Estimates from a network trained on simulations (not calculations):

We ran ML-r2SCAN+D4 on the (11-20) surface of Si2Te3 [P6122] and found that its IP is 5.34 eV.

We ran ML-r2SCAN+rVV10 on a SrMg<sub>2</sub>O<sub>3</sub>(010) slab [Immm] and found that its IP is 4.59 eV.

We ran ML-r2SCAN+U+rVV10 on a PbBr<sub>2</sub>(100) slab [Fd-3m] and found that its IP is 6.83 eV.

When a CuMgBeAlS<sub>4</sub>(010) slab [Pc] is calculated with ML-r2SCAN meta-GGA, the IP is 5.58 eV.

When a Na<sub>2</sub>BiAsTe<sub>4</sub>(111) slab [P2/m] is calculated with ML-r2SCAN+rVV10, the IP is 4.87 eV.

When a C<sub>5</sub>H<sub>11</sub>ClN<sub>4</sub>O(001) slab [P2<sub>1</sub>] is calculated with ML-r2SCAN+rVV10, the IP is 6.02 eV.

We ran ML-r2SCAN meta-GGA on the (20-21) surface of DyAl3C3 [P63/mmc] (remark: 4f levels left out) and found that its IP is 3.98 eV.

We ran ML-r2SCAN meta-GGA on a BaZnH<sub>3</sub>Cl(102) slab [Pnma] and found that its IP is 5.57 eV.

When a Zn<sub>3</sub>Tc<sub>4</sub>Si<sub>5</sub>O<sub>6</sub>N<sub>10</sub>(11-20) slab [R3m] is calculated with ML-DFT (PBEsol), the IP is 5.21 eV.

We ran ML-r2SCAN+rVV10 on the (101) surface of B2AlN3 [Imm2] and found that its IP is 5.93 eV.

We ran ML-r2SCAN+U on a LiMnRhO<sub>4</sub>(110) slab [Imma] and found that its IP is 5.11 eV.

We ran ML-r2SCAN meta-GGA on the (100) surface of NaBaScMoO6 [F-43m] and found that its IP is 4.78 eV.

When a HfTi<sub>2</sub>Cd<sub>3</sub>O<sub>9</sub>(01-12) slab [R-3c] is calculated with ML-r2SCAN+rVV10, the IP is 6.35 eV.

We ran ML-r2SCAN+rVV10 on the (201) surface of RuBr3 [Pmmn] and found that its IP is 5.81 eV.

We ran ML-r2SCAN+rVV10 on a ZnF<sub>2</sub>(010) slab [Ibam] and found that its IP is 8.67 eV.

When a ZnRuF<sub>7</sub>(10-1) slab [C2/c] is calculated with ML-r2SCAN+rVV10, the IP is 9.08 eV.

When the (10-2) surface of Lu2RuO6 [P21/c] is calculated with ML-r2SCAN+rVV10, the IP is 6.40 eV.

We ran ML-r2SCAN+U+rVV10 on the (13-3) surface of Ti3Ga8Ge6O28 [Cc] and found that its IP is 5.28 eV.

When a GeV<sub>4</sub>O<sub>12</sub>(001) slab [Pbcn] is calculated with ML-r2SCAN meta-GGA, the IP is 8.77 eV.

When the (01-15) surface of K4Sn3GeO6 [R3] is calculated with ML-r2SCAN+rVV10, the IP is 3.09 eV.

When a Cs<sub>3</sub>InS<sub>3</sub>(101) slab [C2/c] is calculated with ML-r2SCAN meta-GGA, the IP is 3.75 eV.

When a Ca<sub>9</sub>Y<sub>2</sub>O<sub>12</sub>(20-3) slab [C2/m] is calculated with ML-r2SCAN meta-GGA, the IP is 4.37 eV.

When an Y<sub>2</sub>NiSiO<sub>6</sub>(100) slab [P2<sub>1</sub>] is calculated with ML-r2SCAN+rVV10, the IP is 5.41 eV.

When a Sc<sub>2</sub>Hf<sub>2</sub>O<sub>7</sub>(111) slab [C2/m] is calculated with ML-r2SCAN meta-GGA, the IP is 6.58 eV.

We ran ML-r2SCAN+rVV10 on a Cu<sub>2</sub>CdSnS<sub>4</sub>(001) slab [I-42m] and found that its IP is 5.16 eV.

When a Li<sub>2</sub>CdO<sub>2</sub>(121) slab [Ibam] is calculated with ML-r2SCAN meta-GGA, the IP is 4.67 eV.

We ran ML-r2SCAN meta-GGA on the (001) surface of Mg2Co3O8 [C2/m] and found that its IP is 6.46 eV.

We ran ML-r2SCAN meta-GGA on the (230) surface of Be3WN4 [Pmn21] and found that its IP is 6.30 eV.

We ran ML-r2SCAN meta-GGA on a Li<sub>3</sub>GaGeO<sub>5</sub>(111) slab [Pna2<sub>1</sub>] and found that its IP is 5.87 eV.

When a CaMgAl<sub>2</sub>Si<sub>2</sub>N<sub>6</sub>(001) slab [P1] is calculated with ML-r2SCAN meta-GGA, the IP is 4.70 eV.

When a CsClO<sub>3</sub>(01-15) slab [R3m] is calculated with ML-r2SCAN meta-GGA, the IP is 6.57 eV.

When a RbGa(SeO<sub>4</sub>)<sub>2</sub>(0001) slab [P-3] is calculated with ML-r2SCAN meta-GGA, the IP is 6.22 eV.